Estimates, from a fitted model

compound | ML-estimated band gap energy [electron volts]
SrGeN$_2$O$_8$ (C2/c, monoclinic), 4.97
K$_{0.08}$Ag$_{0.92}$GaGeSe$_4$, 2.03
NiS$_3$, 1.00
Li$_3$Y$_{0.99}$Ce$_{0.01}$P$_2$O$_8$ (P2$_1$/m, monoclinic), 8.20
SeCu$_2$GeS$_4$, 1.56
Ca11Ga13.86Tm0.14O32, 4.78
Ir$_3$Sn$_{12}$Br$_2$O$_{12}$, 1.71
Si$_{0.94}$P$_{0.06}$, 1.07
HoB$_4$Au$_3$O$_{12}$, 2.44
Mg3Rh2O6, 2.17
P$_2$CuGaS$_6$, 2.55
InSb$_{0.84}$As$_{0.16}$, 0.13
Pd$_3$I$_4$O$_9$, 1.38
IrPS, 1.75
Pb0.5Sn0.5Se0.6Te0.4, 0.17
In$_{0.45}$Ga$_{0.55}$NO$_{0.052}$, 2.00